Properties predicted by machine learning for real and hypothetical materials (not simulated directly):

Compound & Symmetry & System & Method & Remark & Result \\
\hline
Li$_2$CuVSe$_2$S$_2$ & Pmm2, #25 & S antisite on the vanadium site, at the chemical potential limit most favorable to the defect & ML-r²SCAN with HSE06 band edges & further charges may be stable & midgap formation energy 2.36 eV \\
interface of AlAs$_{0.875}$P$_{0.125}$ with Zn$_{0.8125}$Cd$_{0.1875}$S$_{0.875}$Se$_{0.125}$ on a (110) Ge substrate & - & - & ML-HSE06 with spin–orbit coupling & this method failed a lab check & electron barrier from AlAs$_{0.875}$P$_{0.125}$ into Zn$_{0.8125}$Cd$_{0.1875}$S$_{0.875}$Se$_{0.125}$ -0.32 eV \\